Ca2CuAu7 in P-4m2, no. 115 | ML-r2SCAN meta-GGA | estimated electronic band gap 0.00 eV